Machine-learning estimates, not calculations

{"compound": "4H-SiC", "space_group": "P63mc", "system": "complex of F on the C site and substitutional Te on the Si sublattice", "method": "ML-estimated HSE06", "energy gain upon F_C(0) + Te_Si(0) → F_C–Te_Si(0) [eV]": 2.81}
{"compound": "monoclinic ZrO2", "system": "nearest-neighbour pair of one Mo atom in place of a host Zr atom and the O_i defect", "method": "ML-HSE06", "energy gain upon Mo_Zr(+1) + O_i(-2) → Mo_Zr–O_i(-1) [eV]": 0.63}
{"compound": "polar orthorhombic HfO2", "system": "Fe on the Hf site paired with Mg at a Hf site", "method": "surrogate HSE06", "binding energy evaluated at the conduction band's bottom [eV]": -0.52}
{"compound": "α-Al2O3", "space_group": "R-3c", "system": "Si_O substitutional defect adjacent to the N interstitial", "method": "ML-HSE06", "remark": "shallow levels aren't counted", "location of ε(0/-1) above the valence band edge [eV]": 4.54}